Output of a DFT surrogate for known or invented materials (not simulated directly)

Task: estimate the ML-r2SCAN result for Ta4Co5Sn (I41, tetragonal).
Answer: formation energy from the elements -0.12 eV per atom

Q: What does ML-HSE06 give for Zn2LaCr3Se8 (R-3m, rhombohedral)?
A: The ion-clamped dielectric constant is 8.5.

Q: What does ML-r2SCAN give for Sr2N3 (I4/mmm)?
A: The estimated bandgap is 0.00 eV.

Task: estimate the ML-r2SCAN result for a neutral vacant boron site (Va_B) in Ba3ScB9O18 (P2/c, monoclinic) (at the B-rich extreme).
Answer: defect formation energy 9.11 eV

Task: estimate the ML-r²SCAN with HSE06's shift result for amorphous Ga24As50Te26 (remark: a learned potential made the glass; this method failed a lab check).
Answer: estimated Tauc optical gap 0.84 eV

Q: What does ML-r2SCAN give for SnV deposited on a-Al2O3 (remark: a learned potential made the glass; this method failed a lab check)?
A: The effective work function (EWF) is 4.38 eV.

Q: What does ML-PBEsol give for Ta4Be3B (P4/mmm, tetragonal)?
A: The formation energy from the elements is -0.16 eV per atom.

Task: estimate the ML-PBEsol result for Hf3Mn2Cu (P4/mmm, tetragonal).
Answer: intrinsic resistivity at 300 K 40.6 micro-ohm cm

Q: What does ML-r²SCAN with hybrid band edges give for the interface between a-Hf0.9Lu0.1O1.95 and 4H-SiC (remark: a learned potential made the glass; this method failed a lab check)?
A: The conduction band offset of Hf0.9Lu0.1O1.95 with respect to 4H-SiC is 0.83 eV.

Task: estimate the ML-r²SCAN+U result for LiCdPO4 (Cmcm).
Answer: shear modulus G 47.2 GPa

Task: estimate the ML-HSE06 + SOC result for a Zn0.9375Mg0.0625S0.125Se0.875/Al0.8125Ga0.1875As0.875P0.125 heterostructure, pseudomorphic on Ge(110) (remark: this method failed a lab check).
Answer: valence band offset of Zn0.9375Mg0.0625S0.125Se0.875 with respect to Al0.8125Ga0.1875As0.875P0.125 -0.68 eV

Task: estimate the ML-r2SCAN result for Rb7Si3H4F7 (P63/mmc).
Answer: shear modulus G 10.9 GPa

Q: What does ML-r2SCAN give for the (110) surface of Gd3AlSb12O36 (Cm)?
A: The surface energy γ is 1.34 J/m2.

Task: estimate the ML-r2SCAN result for LuScZrNbRu4 (R3m, rhombohedral).
Answer: estimated bandgap 0.00 eV

Q: What does ML-r2SCAN give for melt-quenched amorphous NiAlNb (atomic ratio Ni:Al:Nb = 73:15:12) (remark: a learned potential made the glass; the modulus is about 15% above a fully relaxed glass's)?
A: The E is 132 GPa.

Q: What does ML-r²SCAN+rVV10 give for potassium tin tribromide (R-3, rhombohedral)?
A: The hole effective mass mh* is 2.29 m₀.